Estimates, from a fitted model

For each compound: ML-estimated mean atomic volume [Å^3]; ML-estimated ΔH_f [eV/atom]; ML-estimated bulk modulus B [GPa]; ML-estimated thermal conductivity [W/(cm K)]
Ti4GeP4H12O22 | 10.44 -2.01 44 0.0230
K2Si2NiPtO8 | 13.35 -2.18 80 0.0287
Zn3Sr (Cmcm) | 21.7 -0.23 45 0.193
MnRuC2NO13 | 16.19 -0.90 19 0.0255
Pd7Cd4 | 16.06 -0.39 140 0.87
BiZrLa | 28.7 -0.80 64 0.064
BrH5ZnP3O2S | 15.68 -0.67 15 0.0121
Ga3MgBa2 | 28.9 -0.44 35 0.0433